Machine-learning estimates for real and hypothetical materials:

P4/mmm MnPt(101) on Ia-3 Tm2O3(110) / ML-r²SCAN+rVV10 with HSE06 band edges (remark: this method failed a lab check; 4f levels left out) / electron barrier: 2.30 eV
rhombohedral Sb(0001)/monoclinic HfS3(001) stack / ML-r²SCAN+rVV10 with HSE06 band edges (remark: this method failed a lab check) / electron barrier: 0.13 eV